# Surrogate-model predictions (not calculations)

We ran ML-r2SCAN+rVV10 shifted to the HSE06 gap on Ba3Ga2Te6 [C2/c] and found that its ideal solar cell efficiency η (thickness L = 0.5 μm, direct absorption) is 15 %.
We ran ML-r2SCAN+U+rVV10 shifted to the HSE06 gap on K4SrBr6 [R-3c] and found that its ideal solar cell efficiency η (thickness L = 0.5 μm, direct absorption) is 0 %.
When C15H10BrFO3S [P-1] is calculated with ML-r2SCAN+rVV10 shifted to the HSE06 gap, the ideal solar cell efficiency η (thickness L = 0.5 μm, direct absorption) is 0 %.
We ran ML-r2SCAN+U shifted to the HSE06 gap on NaFeF4 [Cmcm] and found that its ideal solar cell efficiency η (thickness L = 0.5 μm, direct absorption) is 0 %.
When YAl3Se6 [P21/m] is calculated with ML-r2SCAN shifted to the HSE06 gap, the ideal solar cell efficiency η (thickness L = 0.5 μm, direct absorption) is 15 %.
We ran ML-r2SCAN+rVV10 shifted to the HSE06 gap on C16H14 [C2/c] and found that its ideal solar cell efficiency η (thickness L = 0.5 μm, direct absorption) is 0 %.
When ordered Rb2K0.5Na0.5Bi [P-6m2] is calculated with ML-r2SCAN+rVV10 shifted to the HSE06 gap, the ideal solar cell efficiency η (thickness L = 0.5 μm, direct absorption) is 6 %.
When Ba31YO31N [R3m] is calculated with ML-r2SCAN shifted to the HSE06 gap, the ideal solar cell efficiency η (thickness L = 0.5 μm, direct absorption) is 8 %.
When YHBrCl [R3m] is calculated with ML-r2SCAN+rVV10 shifted to the HSE06 gap, the ideal solar cell efficiency η (thickness L = 0.5 μm, direct absorption) is 0 %.
When C14H11BrO2S [P21] is calculated with ML-r2SCAN+rVV10 shifted to the HSE06 gap, the ideal solar cell efficiency η (thickness L = 0.5 μm, direct absorption) is 1 %.
We ran ML-r2SCAN shifted to the HSE06 gap on Pd2ZnF8 [C2/m] and found that its ideal solar cell efficiency η (thickness L = 0.5 μm, direct absorption) is 6 %.
We ran ML-r2SCAN+U shifted to the HSE06 gap on RbCeF4 [Pnma] and found that its ideal solar cell efficiency η (thickness L = 0.5 μm, direct absorption) is 0 %.